Estimates, from a fitted model

For each compound: ML-estimated bandgap [eV]; ML-estimated average atomic volume [Å³]; ML-estimated melting temperature [kelvins]; ML-estimated bulk modulus [GPa]
Ga1.8Sb0.2Te0.15, 0.8 22.4 618 52
Ba6ZrS8, 2.7 30.3 1980 44.9
potassium dichloroargentate, 4.3 25.4 735 27.2
Ge2Ga2S5, 2.3 22.2 951 32.1
Li0.1Zn0.8Ge1.2Ga0.9N3, 3.2 11.59 1725 176
Al0.89In0.11N, 4.9 10.94 2363 192
Tl0.04TeIn0.96, 0.47 31.0 922 29.6
PbTe0.6Se0.35O0.001S0.049, 0.28 31.2 1167 44.5
Mn0.6Zn0.4SiN2, 3.7 10.74 1857 196
SiTe3Tl2, 0.8 32.6 752 19.5
NiH8O4F2 (P21/c), 5.2 7.92 574 37.0
SrO0.94S0.06HI, 4.7 22.7 954 25.7
Rb3Sb1.61Bi0.39Cl9 (P321), 2.7 31.8 805 14.6
ZnBa2O4, 3.0 16.27 1477 85
Na4Cd(SnSe3)2, 1.9 26.2 925 27.9
Mg0.88Be2.12P2, 1.7 14.13 1772 82
CsZn2BiBr2O3, 3.9 25.0 1057 25.9
KLu7S11, 2.4 24.2 1935 65
CaSi2B2Se8, 2.7 23.4 1008 34.8
EuB(PO4)2, 3.8 11.41 1335 87
NaLiS0.5O0.5, 4.0 14.20 1195 45.5
La0.95Cr0.05ScO3, 4.6 13.08 2676 177
HfSeO, 2.5 16.52 2099 129
Zn4Ga6O12Te0.2W0.8, 3.4 12.98 1895 142
Al0.45Cd0.48Sb0.52Te0.55, 1.7 31.1 1144 48.4
BSI, 3.4 27.6 642 12.9
RbSbP2S6, 2.8 25.4 786 18.4
Sr6GaN4.94Pt0.06, 1.2 20.8 1487 66
CuIn2Se4, 1.0 25.9 1152 38.0
CrFe(PO3)2 (R3c), 2.4 11.85 1325 94
Cu0.297Ag0.552Mn0.184In1.011Te1.956, 1.0 31.4 956 38.6
SrLiPSe4, 2.6 26.0 1026 28.8